# Values estimated by a neural network for real and hypothetical materials

We ran ML-r2SCAN + spin-orbit coupling on orthorhombic InNaCs2O3 in Cmme and found that its spin splitting ΔCB is 0.0 meV.

When cubic PbAgLi2 in F-43m is calculated with ML-r2SCAN meta-GGA, the Poisson's coefficient ν is 0.319.

When tetragonal CuHfCa12O15 in I-4 is calculated with ML-HSE06 hybrid DFT, the optical index n is 1.86.

When trigonal GePdPt3Au3 in P312 is calculated with ML-DFT (PBEsol), the magnetic moment is 0.000 μB/atom.